Machine-learning estimates for known or invented materials (not simulated directly):

Fe(NO3)2 (C2/c, No. 15); ML-r2SCAN+U shifted to the HSE06 gap; photon energy hν at the 1 per micron onset of direct absorption 3.11 eV